Surrogate-model predictions

At the ML-predicted r2SCAN+rVV10 level, B2 TiRe(100) deposited on monoclinic Ni₃Sn₄(201̄) shows a work of separation of 3.87 J m⁻².
At the ML-predicted r2SCAN+rVV10 level, cubic TaC(100) deposited on rock-salt GdSb(100) shows a work of separation of 1.75 J m⁻².
At the ML-predicted r2SCAN+rVV10 level, orthorhombic BaZnOS(011) deposited on trigonal CaMg₂Bi₂(0001) shows a work of separation of 1.02 J m⁻².
According to ML-predicted r2SCAN+rVV10, P63/mmc Ru(0001) on Im-3m Ra(100) has a work of separation of 1.72 J m⁻².
According to ML-predicted r2SCAN+rVV10, tetragonal MnIr(112) deposited on tetragonal AgGaS₂(110) (remark: this method failed a lab check: work of separation) has a work of separation of 2.01 J m⁻².
At the ML-predicted r2SCAN+rVV10 level, cubic Li₂S(110) deposited on orthorhombic CaZrO₃(100) shows a work of separation of 1.33 J m⁻².
According to ML-predicted r2SCAN+rVV10, Fm-3m SnTe(110) on F-43m DyNiSb(110) has a work of separation of 1.55 J m⁻².
According to ML-predicted r2SCAN+rVV10, Fm-3m Ir2P(110) on Cmce CoGe2(111) has a work of separation of 2.85 J m⁻².
At the ML-predicted r2SCAN+rVV10 level, cubic ZnS(100) deposited on rhombohedral CdCN₂(011̄2) shows a work of separation of 0.69 J m⁻².
According to ML-predicted r2SCAN+rVV10, half-Heusler TaRuSb(110) deposited on cubic BP(100) has a work of separation of 3.41 J m⁻².
At the ML-predicted r2SCAN+rVV10 level, the interface between Ga(010) and Al-terminated Ti₂AlC(0001) (211 MAX structure) (remark: this method has passed no lab check, and failed one on pairs that react) shows a work of separation of 2.01 J m⁻².
According to ML-predicted r2SCAN+rVV10, rock-salt HgPo(110) deposited on cubic AlSb(110) (remark: this method failed a lab check: work of separation) has a work of separation of 1.11 J m⁻².